compound & symmetry & case & method & remark & result \\
\hline
TlSmS2 & R-3m, No. 166 & - & ML-r²SCAN+rVV10 & without LO-TO splitting & highest optical phonon frequency at Γ 264 1/cm \\
Ru2HfSi & Fm-3m & neutral Hf vacancy, Hf-rich & ML-DFT-r2SCAN & - & ΔEf 3.39 eV \\
LaInO3 & Pnma, No. 62 & F at the O position, in the growth limit that most favours this defect & ML-r²SCAN with HSE06 band edges & further charges may be stable & ΔHf (EF = E_VBM + Eg/2) 0.01 eV \\
Ba5InI4 & I4/m, No. 87 & (120) slab & ML-DFT-r2SCAN & - & γ_surf 0.29 J/m^2 \\
PbHfO3/KTaO3, coherently strained to (001)-oriented Sr0.5Pb0.5Sn0.75Ti0.25O3 & - & - & an ML model of a dielectric-dependent hybrid + spin-orbit coupling & this method failed a lab check & conduction-band offset (KTaO3 minus PbHfO3) -0.51 eV \\
CaAu4Sn12 & Im-3, No. 204 & (301) slab & ML-DFT-r2SCAN & - & E_vac − EF 4.25 eV \\
amorphous Sb41S33Se26 & - & - & ML-r²SCAN with HSE06's shift & a learned potential made the glass; this method failed a lab check & predicted Tauc gap energy ET 1.58 eV \\
Sb & R-3m, No. 166 & Nb as a dilute alloying solute & ML-r²SCAN+rVV10 & - & ΔH_sol (elemental solute reference) 1.64 eV \\